ErFeGa in Pnma by ML-DFT (r2SCAN) => transverse sound velocity 2.28 km/s
SrBiO(AsO4) in Cc by ML-DFT (r2SCAN) => electronic polarisability 14.3 Å³ per formula unit
ScSbO4 in I41md by ML-r2SCAN+U and HSE06 => maximum thickness-mode electromechanical coupling coefficient k_t² 0.09 %
Zn6Cu8P8O3 in C222 by ML-DFT (r2SCAN) => maximum plasma frequency 3.28 eV
Zr3CdCu2SbSe9 in I-42m by ML-r2SCAN+rVV10 => lowest plasma frequency ωp 0.69 eV
RbNaSmTaO5 in P4/nmm by ML-DFT (r2SCAN) => zero-point energy (ZPE) 56.4 meV atom⁻¹
AlGaP2 in I-42d, P on Ga's site, in the growth that favours it most by ML-r2SCAN with HSE06 band edges (remark: further charges may be stable) => charge-state -1 formation energy (EF at the VB maximum) 4.06 eV
Bi2InTaSe7 in Imma by ML-DFT (r2SCAN) => VB1–VB2 splitting 0.044 eV
LiGaNi6Os2Ru2 in Pm by ML-DFT (PBEsol) => largest atomic magnetic moment 0.328 μ_B
RbEr2Cu3S5 in Cmcm by ML-DFT (r2SCAN) => zero-point energy (ZPE) 31.0 meV atom⁻¹
Cd3Mn2Te5 in I-4m2 by ML-r2SCAN+rVV10 shifted to the HSE06 gap => energy at which direct absorption first reaches 10 per micrometre 2.94 eV
SrCd4S5 in C2/m by ML-DFT (r2SCAN) => hole DOS mass mdh 2.12 m0
LaGaIrO6 in P-31c, at 300 K by ML-DFT (r2SCAN) => median mean free path Λ of thermal energy carriers 18.9 nm
ScGeNbO6 in Pbcn by ML-DFT (r2SCAN) => VB1–VB2 splitting 0.001 eV
ReOsGaSi2 in I4mm by ML-DFT (r2SCAN) => minimum lattice thermal conductivity 1.29 W/mK
KPd2F5 in Imma by ML-hybrid DFT (HSE06) => birefringence 0.092
AlB11C3N10 in Aem2 by ML-DFT (r2SCAN) => VB1–VB2 splitting 0.339 eV
Ca9La2In12PdO7 in P-3 by ML-DFT (r2SCAN) => absorptive part of the interband relative permittivity at 3 eV 9.0
Y8ZnP4Se3 in R-3m by ML-r2SCAN+rVV10 (remark: probably metallic, and in good metals electrons carry most of the heat) => minimum lattice thermal conductivity 0.789 W/mK
Zr2Zn3Mg in P63/mmc by ML-DFT (r2SCAN) => Fermi-level density of states g(EF) in the presence of SOC 0.479 per eV per atom
ordered GaSb0.25P0.75(110) surface in P-43m, from the bulk band edges by ML-hybrid DFT (HSE06) => conduction band minimum below the vacuum level 3.94 eV
Co2O3 in Pbcn, (100) surface by ML-DFT (r2SCAN) => predicted surface gap 1.03 eV
BaLi2SnSeS3 in P1 by ML-r2SCAN and r2SCAN+rVV10 => electronic polarisability 25.3 Å³ per formula unit
dysprosium orthoborate in Pnma by ML-DD-r2SCANH (remark: 4f levels left out) => difference between the lowest direct and fundamental band gaps (E_dir − Eg) in DD-r2SCANH 0.029 eV